YbMn2Ni2Ir2Pt in P-4m2, (111) surface | ML-DFT-r2SCAN | γ_surf: 1.98 J/m2
Hf4FeCo in I422, (112) surface | ML-DFT-r2SCAN | γ_surf: 2.08 J/m2
tetragonal AgGa2LiS4 in #82, (101)-oriented surface | ML-r2SCAN+rVV10 | γ_surf: 0.65 J/m2
triclinic Cs4O4Th in #2, (011)-oriented surface | ML-DFT-r2SCAN | γ_surf: 0.18 J/m2